# A fitted model's guesses for known or invented materials

According to ML-r2SCAN+rVV10, bilayer Na3TeO3(OH) (remark: this method failed a lab check) has a work of separation of 0.332 J/m².

According to ML-r2SCAN+rVV10, a stack of two SnP$_{2}$S$_{6}$ monolayers (remark: this method failed a lab check) has a work of separation of 0.245 J/m².